{"formula": "uzonite (tetraarsenic pentasulfide)", "case": "neutral missing S atom, S-rich limit", "xc": "ML-r²SCAN", "E_f [eV]": 0.89}
{"formula": "VBa6CaBi3Te3", "sg": "R3", "case": "neutral Te vacancy, Te-rich", "xc": "ML-r2SCAN+rVV10", "E_f [eV]": 4.57}
{"formula": "rhombohedral Al3Zn2FeO8", "sg": "R-3m, No. 166", "case": "neutral missing O atom, O-rich limit", "xc": "ML-r²SCAN", "E_f [eV]": 5.43}
{"formula": "orthorhombic Sn2ScCuSe5", "sg": "Cmc21, No. 36", "case": "neutral missing Se atom, Se-rich limit", "xc": "ML-r²SCAN", "E_f [eV]": 0.98}
{"formula": "monoclinic Sc8C3P2", "sg": "C2/m, No. 12", "case": "neutral missing C atom, C-rich limit", "xc": "ML-PBEsol", "E_f [eV]": 1.98}
{"formula": "monoclinic TiSnO4", "sg": "P21/c, No. 14", "case": "neutral missing Ti atom, Ti-rich limit", "xc": "ML-r²SCAN", "E_f [eV]": 15.34}
{"formula": "tetragonal Co2GeSe", "sg": "I41/amd, No. 141", "case": "neutral missing Se atom, Se-rich limit", "xc": "ML-r2SCAN+rVV10", "E_f [eV]": 2.76}
{"formula": "Be8ZnCd3Se12", "sg": "P-1", "case": "neutral Se vacancy, Se-rich", "xc": "ML-r²SCAN", "E_f [eV]": 3.16}